Machine-learning estimates, not calculations

With ML-r2SCAN+rVV10, we obtain for Pm-3m KZnF3(110) on F-43m VFeSb(110) a work of separation of 1.34 J/m².
Calculations on I4/mcm CoSn2(101) on P63/mcm Y5Si3(10-10) with ML-r2SCAN+rVV10 yield a work of separation of 2.42 J/m².
Calculations on a FeAl₆ (001)/Rh (110) junction with ML-r2SCAN+rVV10 yield a work of separation of 5.63 J/m².
Calculations on a WC (101̄0)/CoB (110) junction with ML-r2SCAN+rVV10 yield a work of separation of 4.52 J/m².
Calculations on a SrSnO₃ (010)/cubic CdS (100) junction with ML-r2SCAN+rVV10 yield a work of separation of 1.38 J/m².
With ML-r2SCAN+rVV10, we obtain for P63/mmc MnSb(10-10) on Pm-3m YB6(111) a work of separation of 0.89 J/m².
Calculations on F-43m NbFeSb(110) on P3221 SiO2(01-11) with ML-r2SCAN+rVV10 yield a work of separation of 1.6 J/m².
With ML-r2SCAN+rVV10, we obtain for P21/m TaS3(10-1) on Pm-3m Sr3BiN(100) (remark: this method failed a lab check: work of separation) a work of separation of 0.98 J/m².
Calculations on a Ti₃Al (0001)/ZnCr₂O₄ (111) junction with ML-r2SCAN+rVV10 (remark: this method failed a lab check: work of separation) yield a work of separation of 3.31 J/m².
With ML-r2SCAN+rVV10, we obtain for an Ag₂F (101̄0)/Hf₅Al₃N (101̄0) junction a work of separation of 3.17 J/m².
Calculations on a PdCoO₂ (0001)/TiGa₃ (101) junction with ML-r2SCAN+rVV10 yield a work of separation of 4.56 J/m².
With ML-r2SCAN+rVV10, we obtain for a ThIr₅ (101̄0)/Nb₃B₂ (110) junction a work of separation of 5.3 J/m².
Calculations on a Ge (111)/PdSe (100) junction with ML-r2SCAN+rVV10 yield a work of separation of 1.72 J/m².
With ML-r2SCAN+rVV10, we obtain for Fm-3m TbN(100) on Fm-3m LiCl(100) a work of separation of 0.87 J/m².
With ML-r2SCAN+rVV10, we obtain for R32 Ni3S2(10-11) on I4/mmm ZrAl3(001) a work of separation of 2.51 J/m².
With ML-r2SCAN+rVV10, we obtain for a MoP₂ (111)/Pt₂Ge (101̄1) junction a work of separation of 2.8 J/m².